According to ML-HSEsol, Y2S3 (Cmc2_1, no. 36) has an electronic dielectric constant of 5.9. At the ML-HSE06 with spin–orbit coupling level, the Zn0.125Cd0.625Mg0.25Te/InSb heterojunction, (001) orientation, at the in-plane lattice constant of InSb (remark: this method failed a lab check) shows a valence-band offset (Zn0.125Cd0.625Mg0.25Te minus InSb) of -0.8 eV. According to ML-HSE06 hybrid DFT, K4PbSi2S6 (C2) has an estimated band-gap energy of 3.2 eV. According to ML-HSE06 hybrid DFT, ScKNa2As2 (P-1, no. 2) has an estimated band-gap energy of 1.9 eV. At the ML-r²SCAN+rVV10 with HSE06 band edges level, a Sr3GeO (010)/BaO (100) junction shows a valence-band offset (Sr3GeO minus BaO) of 3.0 eV. At the ML-HSE06 with spin–orbit coupling level, the CdS0.1875Se0.8125/MgSe0.8125Te0.1875 heterojunction, (110) orientation, at the in-plane lattice constant of GaSb (remark: this method failed a lab check) shows a conduction-band offset (MgSe0.8125Te0.1875 minus CdS0.1875Se0.8125) of 1.2 eV. According to ML-r2SCAN meta-GGA, the (100) surface of Hf3VAs4 (Pm-3m) has a S adsorption energy (r2SCAN) of -1.4 eV. According to ML-r2SCAN meta-GGA, the (011) TaThN3 surface (Cmcm, no. 63) has a γ_surf of 1.2 J m-2. According to ML-HSE06 with spin–orbit coupling, In0.1875Al0.8125Sb/InSb on InP(001) (remark: this method failed a lab check) has a valence-band offset (In0.1875Al0.8125Sb minus InSb) of -0.6 eV. According to ML-DD-r²SCANH with spin-orbit coupling, CdIn3TeMo2S10 (P3, no. 143) has an estimated band-gap energy of 1.2 eV. According to ML-r²SCAN with HSE06 band edges, Hf5Si3/N-terminated diamond (001) (remark: this method failed a lab check) has an n-type SBH of 3.4 eV. At the ML-r2SCAN meta-GGA level, FeY2K3O6 (P2_1, no. 4) shows a hole effective mass m_p* of 11 m0.